Surrogate-model predictions

wurtzite GaN, F on N's site next to interstitial Cl by surrogate HSE06 (remark: shallow levels aren't counted) => ε(+3/+1) − E_V 0.8 eV
anatase TiO2 (I41/amd), W_Ti-Fe_i complex by ML-HSE06 => binding energy for W_Ti(+2) + Fe_i(+2) → W_Ti–Fe_i(+4) -0.3 eV
silicon, C on Si's site next to Sc on Si's site by estimated HSE06 => binding energy (Fermi level at the conduction band's bottom) 0.87 eV
litharge-type SnO, substitutional carbon on the tin sublattice next to a V_Sn vacancy by ML-predicted HSE06 => binding energy for E_F pinned at the valence band's top 1.54 eV
SiC (P63mc), Si-site S with an adjacent Si vacancy with charge 0, 4H by estimated HSE06 => long-range migration barrier 5.52 eV
monoclinic HfO2, W_Hf-W_Hf pair by estimated HSE06 => binding energy (attraction positive) for W_Hf(-1) + W_Hf(-1) → W_Hf–W_Hf(-2) 0.15 eV
2H-WSe2 (P63/mmc), Ti replacing a W atom next to a Zn_W substitution by ML-estimated HSE06 => binding energy for E_F pinned at the conduction band's bottom -1.68 eV
monoclinic ZrO2 (P21/c), Ca-on-Zr substitution adjacent to the Ni interstitial by estimated HSE06 => charge-conserving binding energy for Ca_Zr(-2) + Ni_i(+3) → Ca_Zr–Ni_i(+1) 1.88 eV
rutile GeO2, Cu_Ge-Y_Ge complex by ML-estimated HSE06 (remark: shallow levels aren't counted) => CBM-referenced depth of ε(0/-1) 2.85 eV
zinc-blende ZnTe, In at a site normally held by Zn paired with substitutional Si on the Te site at nearest-neighbour distance by surrogate HSE06 (remark: shallow levels aren't counted) => energy of the +1/-1 transition above the valence band top 0.32 eV
2H-MoS2 (P63/mmc), nearest-neighbour pair of Sc substituting for Mo and the Si_S substitutional defect by surrogate HSE06 (remark: shallow levels aren't counted) => transition level above valence band (+1/0) 0.11 eV
In2O3 (Ia-3), Si atom at an interstitial site in the +2 charge state, bixbyite by ML-r2SCAN => energy barrier for diffusion (excluding formation) 1.57 eV
cubic BN, C on N's site next to Se on N's site by ML-predicted HSE06 => binding energy of the complex formed via C_N(0) + Se_N(+1) → C_N–Se_N(+1) 0.22 eV
hafnon, HfSiO4, Si_i interstitial beside strontium at a silicon site by ML-estimated HSE06 (remark: shallow levels aren't counted) => +3/+2 ionization level above the VBM 1.27 eV
α-quartz SiO2, Li at a site normally held by Si in the first coordination shell of a single Ga atom replacing Si by surrogate HSE06 => energy released by the reaction Ga_Si(-1) + Li_Si(0) → Ga_Si–Li_Si(-1) 1.31 eV
rutile SnO2, I_O-O_i pair by ML-predicted HSE06 => stabilization energy of the pair in I_O(+1) + O_i(+2) → I_O–O_i(+3) 0.08 eV
rock-salt MgO, nearest-neighbour pair of an extra Mn atom between lattice sites and Be on the Mg sublattice by ML-HSE06 (remark: shallow levels aren't counted) => transition level above valence band (+3/+2) 1.88 eV
beta-Ga2O3, Si on the O sublattice as a nearest neighbour of substitutional Ni on the Ga site by ML-estimated HSE06 => binding energy (positive if they attract) (Ni_Ga(-1) + Si_O(+4) → Ni_Ga–Si_O(+3)) 2.63 eV
diamond-cubic Ge (Fd-3m), P on the Ge site next to an extra, interstitial Cu atom by ML-estimated HSE06 => binding energy (positive if they attract) (between neutral defects) 0.12 eV
wurtzite AlN (P63mc), Mn on Al's site next to interstitial Cl by ML-predicted HSE06 (remark: shallow levels aren't counted) => 0/-1 ionization level above the VBM 3.65 eV
β-Si3N4, C atom occupying a N site paired with Te replacing a N atom by surrogate HSE06 => binding energy (positive if they attract) (C_N(+1) + Te_N(+1) → C_N–Te_N(+2)) 0.38 eV
Hf0.5Zr0.5O2 in hafnia's polar orthorhombic form, with Hf and Zr in alternate (001) planes, silicon at an oxygen site paired with an O_i interstitial by ML-HSE06 => binding energy (positive if they attract) (Si_O(0) + O_i(-2) → Si_O–O_i(-2)) 1.35 eV
zinc-blende GaAs, Lu in place of one Ga atom beside B substituting for Ga by ML-predicted HSE06 => neutral-state association energy 0.15 eV
rhombohedral LaAlO3, first-neighbour pair formed by the B-on-Al substitution and substitutional Sr on the Al site by ML-estimated HSE06 => binding energy (positive if they attract) (B_Al(0) + Sr_Al(-1) → B_Al–Sr_Al(-1)) 0.49 eV
TaN (P-6m2), Cr migration by the vacancy mechanism, WC-type, on N's site, paired with a vacancy of N by surrogate r2SCAN => long-range migration barrier 4.77 eV
theta-Al2O3, O monovacancy directly beside B occupying one Al site by ML-HSE06 => charge-neutral pair binding energy 0.28 eV
InGaAs2 (P-4m2), Sn migration by the interstitial mechanism, ordered zinc-blende, charge 0 by ML-predicted HSE06 => activation energy for migration 0.58 eV
fluorite CeO2, first-neighbour pair formed by Ce at an interstitial site and the Mo-on-Ce substitution by estimated HSE06 (remark: shallow levels aren't counted) => transition level above valence band (+3/+2) 2.62 eV
crystalline InGaZnO4, with Ga and Zn ordered in rows, +2 state of interstitially diffusing W by surrogate HSE06 => kinetic barrier to long-range diffusion 1.12 eV
cuprite Cu2O, substitutional Si on the Cu sublattice paired with a Ni interstitial by ML-predicted HSE06 => binding energy (attraction positive) for Si_Cu(+1) + Ni_i(0) → Si_Cu–Ni_i(+1) 0.32 eV
C (Fd-3m), nearest-neighbor pair of interstitial C and substitutional Zr on the C sublattice by ML-predicted HSE06 (remark: shallow levels aren't counted) => +1/0 transition level relative to the CBM (downward) 4.07 eV
bulk 2H-WS2, Ca on interstitial sites with charge +2 by ML-estimated r2SCAN => hopping barrier for long-range diffusion 1.46 eV